Surrogate-model predictions

* YOF in R-3m, interstitial silicon diffusion, rhombohedral, charge +2: ML-r2SCAN migration barrier 1.68 eV
* 4H-SiC, +3 state of In_int: ML-predicted r2SCAN migration barrier 2.14 eV